Approximate values from a learned model for possibly hypothetical materials (not calculations).

ML-r²SCAN+rVV10 predicts that amorphous Si84N12Pt4 at 2.309 g/cm³ (remark: a learned potential made the glass) has a formation energy per atom (E_form) of 0.0 eV/atom.
ML-r²SCAN+rVV10 predicts that amorphous Hf54Mg46 oxide (remark: a learned potential made the glass) has a formation energy per atom (E_form) of -3.4 eV/atom.
ML-r²SCAN+rVV10 gives glassy Ta₀.₄₄Hf₀.₂₄Si₀.₂₂Al₀.₁O₂.₁₇ (remark: a learned potential made the glass) a formation energy per atom (E_form) of -3.2 eV/atom.
ML-r²SCAN+rVV10 predicts that glassy boron-nitrogen-hydrogen (65 at.% B, 7 at.% N and 28 at.% H, mass density 1.175 g cm⁻³) (remark: a learned potential made the glass) has a formation energy per atom (E_form) of 0.0 eV/atom.
ML-r²SCAN+rVV10 gives glassy Zr₀.₅₈Hf₀.₂₂Al₀.₂O₁.₉ (remark: a learned potential made the glass) a formation energy per atom (E_form) of -3.6 eV/atom.
ML-r²SCAN+rVV10 gives amorphous Si83Ga17 oxide (remark: a learned potential made the glass) a formation energy per atom (E_form) of -2.8 eV/atom.
ML-r²SCAN+rVV10 predicts that glassy Se₀.₃₉Si₀.₂₈Te₀.₂₆P₀.₀₇ (remark: a learned potential made the glass) has a formation energy per atom (E_form) of -0.2 eV/atom.
ML-r²SCAN+rVV10 gives glassy Mg₀.₈₇Sr₀.₁₃Ox (remark: a learned potential made the glass) a formation energy per atom (E_form) of -2.8 eV/atom.
ML-r²SCAN+rVV10 predicts that amorphous C26Al40N34 at 3.011 g/cm³ (remark: a learned potential made the glass) has a formation energy per atom (E_form) of -0.7 eV/atom.
ML-r²SCAN+rVV10 gives glassy niobium boron oxynitride (Nb₀.₉₄B₀.₀₆O₁.₈₀₅N₀.₄₂₃) (remark: a learned potential made the glass) a formation energy per atom (E_form) of -2.5 eV/atom.
ML-r²SCAN+rVV10 gives glassy zirconium yttrium oxynitride (Zr₀.₈₈Y₀.₁₂O₁.₀₅₂N₀.₅₉₂) (remark: a learned potential made the glass) a formation energy per atom (E_form) of -2.9 eV/atom.
ML-r²SCAN+rVV10 gives glassy In₀.₆₈Si₀.₁₆Sn₀.₀₉Zn₀.₀₇O₁.₅₉ (remark: a learned potential made the glass) a formation energy per atom (E_form) of -2.0 eV/atom.
ML-r²SCAN+rVV10 predicts that glassy Zn₀.₆₃Li₀.₂Sr₀.₁₇O₀.₉ (remark: a learned potential made the glass) has a formation energy per atom (E_form) of -1.9 eV/atom.
ML-r²SCAN+rVV10 predicts that amorphous Al42Si27B17P14 oxide (remark: a learned potential made the glass) has a formation energy per atom (E_form) of -2.9 eV/atom.
ML-DFT (r2SCAN) predicts that melt-quenched amorphous Co₀.₈₈Hf₀.₀₈B₀.₀₄ (remark: a learned potential made the glass) has a formation energy per atom (E_form) of 0.0 eV/atom.
ML-r²SCAN+rVV10 gives amorphous Ge41Si10S49 (remark: a learned potential made the glass) a formation energy per atom (E_form) of -0.3 eV/atom.